Estimated by a model fitted to DFT

According to ML-predicted r2SCAN+rVV10, the Fd-3m ScNi2(111)/I-4 Ni3P(110) interface has a work of separation of 3.44 J/m2.

At the ML-predicted r2SCAN+rVV10 level, the P6_3/mmc Zr(0001)/C2/m TaTe2(20-1) interface shows a work of separation of 1.91 J/m2.

At the ML-predicted r2SCAN+rVV10 level, the R-3m MoB2(10-14)/P4mm BaTiO3(110) interface (remark: this method failed a lab check: work of separation) shows a work of separation of 1.37 J/m2.

According to ML-predicted r2SCAN+rVV10, the P6/mmm NbAu2(10-11)/P6_3mc GaN(10-10) interface (remark: this method failed a lab check: work of separation) has a work of separation of 2.21 J/m2.